Machine-learning estimates, not calculations

Within ML-predicted HSE06, As on C's site next to O on C's site in 4H-SiC in P63mc (remark: shallow levels aren't counted) is found to have a transition level above valence band (+3/+1) of 1.31 eV.

Within ML-HSE06, Sb replacing a Hf atom beside a Ge_Zr substitution in Hf0.5Zr0.5O2 in hafnia's polar orthorhombic form, with Hf and Zr in alternate (001) planes is found to have an energy lowering upon pairing, Ge_Zr(0) + Sb_Hf(+1) → Ge_Zr–Sb_Hf(+1) of 0.24 eV.

Substitutional carbon on the oxygen sublattice paired with scandium at a gallium site in β-Ga2O3 in C2/m was studied in estimated HSE06 (remark: shallow levels aren't counted), where its E(0/-1) − E_VBM equals 3.7 eV.

Within ML-estimated HSE06, the nearest-neighbour pair of substitutional C on the Zn site and the Ti-on-Zn substitution in zinc-blende ZnSe (remark: shallow levels aren't counted) is found to have a CBM-referenced depth of ε(+2/+1) of 1.38 eV.

The 1NN complex of B substituting for Si with the Si monovacancy in α-quartz SiO2 was studied in surrogate HSE06 (remark: shallow levels aren't counted), where its transition level above valence band (-4/-5) equals 6.28 eV.

Within ML-HSE06 hybrid DFT, B on Ge's site next to interstitial vanadium (V, which isn't a vacancy) in diamond-cubic Ge in Fd-3m is found to have a binding energy E<sub>b</sub> for neutral defects (energy cost of separating the pair) of 1.11 eV.

Within ML-HSE06, the nearest-neighbour configuration of P at a site normally held by In and Sc substituting for In in zinc-blende InP (remark: shallow levels aren't counted) is found to have a (+2/+1) level measured from the valence band maximum of 0.94 eV.

Within surrogate HSE06, the Ge_In-P_O pair in crystalline InGaZnO4, with Ga and Zn ordered in rows (remark: shallow levels aren't counted) is found to have a transition level above valence band (+2/+1) of 1.66 eV.

Re at a site normally held by Ti in the first coordination shell of one W atom in place of a host Ti atom in tetragonal SrTiO3 was studied in ML-estimated HSE06 (remark: shallow levels aren't counted), where its ε(+2/+1) referenced to the valence band edge equals 2.94 eV.

Within estimated HSE06, the O monovacancy paired with Ba at a site normally held by Sn at nearest-neighbour distance in litharge-type SnO (remark: shallow levels aren't counted) is found to have a ε(+2/0) − E_V of 0.43 eV.

Within ML-HSE06, the nearest-neighbour pair of As substituting for Ce and the O vacancy in ceria (CeO2) in Fm-3m (remark: shallow levels aren't counted) is found to have a thermodynamic -1/-2 level above the valence band of 3.2 eV.

Within surrogate HSE06, the Zn_Ga-F_i complex in zinc-blende GaAs in F-43m (remark: shallow levels aren't counted) is found to have a 0/-2 transition level relative to the CBM (downward) of 0.74 eV.

Within ML-predicted HSE06, the Ga_O-Hf_Zr pair in monoclinic ZrO2 is found to have an energy gain upon Ga_O(-2) + Hf_Zr(0) → Ga_O–Hf_Zr(-2) of 0.08 eV.

Within surrogate r2SCAN, the F interstitial, q = -1 in anatase TiO2 is found to have a rate-limiting migration barrier of 0.61 eV.

A complex of bismuth replacing a silicon atom and interstitial sodium in diamond cubic Si in Fd-3m was studied in surrogate HSE06, where its pair binding energy for a Fermi level at the valence band's top equals -0.34 eV.

Within surrogate HSE06, F replacing a Se atom paired with Zn on the W site in 2H-WSe2 (remark: shallow levels aren't counted) is found to have a position of the -2/-3 level above the VBM of 1.05 eV.

Within surrogate HSE06, S substituting for O adjacent to the Cu_i defect in wurtzite BeO in P63mc (remark: shallow levels aren't counted) is found to have a +1/-1 level relative to the VBM of 7.29 eV.

Within ML-HSE06, In on La's site next to Mg on La's site in hexagonal La2O3 is found to have a binding energy, neutral complex from neutral partners of 0.23 eV.

Within surrogate HSE06, a nearest-neighbor pair of substitutional zirconium on the cadmium sublattice and a Sr_Cd substitution in zinc-blende CdTe in F-43m is found to have a binding energy at E_F = the valence band's top of 0.05 eV.

Within ML-estimated HSE06, Al substituting for C next to substitutional Sb on the C sublattice in C in Fd-3m (remark: shallow levels aren't counted) is found to have a +2/+1 level relative to the VBM of 1.48 eV.

Within estimated HSE06, Te on F moving with a neighbouring V_F with charge -2 in YF3 (orthorhombic) is found to have a migration barrier of 2.54 eV.

Substitutional fluorine on the oxygen sublattice paired with lithium at an yttrium site in bixbyite Y2O3 was studied in estimated HSE06 (remark: shallow levels aren't counted), where its transition level above valence band (+1/0) equals 0.99 eV.

Within surrogate HSE06, I at a site normally held by O adjacent to Ta substituting for Al in α-Al2O3 is found to have a binding energy of the complex formed via I_O(-1) + Ta_Al(0) → I_O–Ta_Al(-1) of 2.17 eV.

A F interstitial beside Al in place of one Sn atom in rutile SnO2 was studied in ML-predicted HSE06, where its binding energy at E_F = the conduction band's bottom equals -0.27 eV.

Within surrogate HSE06, the Si_Ga-Te_N complex in wurtzite GaN in P63mc is found to have a binding energy for all-neutral constituents of -0.61 eV.

The Cl_O-Ga_Si pair in orthorhombic Si2N2O was studied in surrogate HSE06, where its association energy for Cl_O(+1) + Ga_Si(0) → Cl_O–Ga_Si(+1) equals 0.82 eV.

Within estimated r2SCAN, S in interstitial configuration in charge state +2 in GeO2 (rutile) is found to have a rate-limiting migration barrier of 1.54 eV.

Within ML-predicted HSE06, Cu on Hf's site next to Y on Hf's site in ferroelectric orthorhombic HfO2 (remark: shallow levels aren't counted) is found to have a transition level for -2/-3 relative to the VBM of 2.11 eV.

A complex of P at a La site and Sr in place of one La atom in rhombohedral LaAlO3 was studied in ML-estimated HSE06 (remark: shallow levels aren't counted), where its transition level above valence band (-3/-4) equals 5.11 eV.

Within ML-predicted HSE06, the Mn_i defect as a nearest neighbour of Fe occupying one Mo site in bulk 2H-MoS2 (remark: shallow levels aren't counted) is found to have a transition level above valence band (+1/0) of 1.3 eV.

Interstitial O next to interstitial vanadium (V, which isn't a vacancy) in zinc-blende SiGe in F-43m (an ordered alloy) was studied in surrogate HSE06 hybrid DFT, where its binding energy (isolated defects minus complex) for O$_{i}^{0}$ + vanadium$_{i}^{2+}$ ⇌ (O$_{i}$-vanadium$_{i}$)$^{2+}$ equals 0.5 eV.

Within ML-HSE06, Re on the Si sublattice in the first coordination shell of one Mg atom in place of a host Hf atom in HfSiO4 in I41/amd is found to have a complex binding energy for total charge +1 of 2.39 eV.